Learned estimates of DFT results for materials that may not exist (not calculations).

When Li5BTe4 in Pmmn is calculated with ML-r2SCAN, the m*h,∥c is 1.0 mₑ.

When In10SbSe16 in C2 is calculated with ML-r²SCAN+rVV10, the m*h,∥c is 6 mₑ.

When ZnCeTeO6 in P-31c is calculated with ML-r2SCAN, the m*h,∥c is 4 mₑ.

When C16H16Si2 in P21/c is calculated with ML-r²SCAN+rVV10, the m*h,∥c is 4 mₑ.

When C15H8Br3PO2 in Cc is calculated with ML-r²SCAN+rVV10, the m*h,∥c is 6 mₑ.

We ran ML-r²SCAN+rVV10 on HfZn2Cl8 in C2/m and found that its m*h,∥c is 2.0 mₑ.

We ran ML-r2SCAN on BaB2F8 in C2/m and found that its m*h,∥c is 8 mₑ.

We ran ML-r²SCAN+U on PbGaAsO6 in P1 and found that its m*h,∥c is 4 mₑ.